Output of a DFT surrogate for known or invented materials (not first-principles results)

Q: What does ML-r2SCAN+rVV10 give for amorphous Ga28S72 (remark: a learned potential made the glass)?
A: The E_form is -0.39 eV per atom.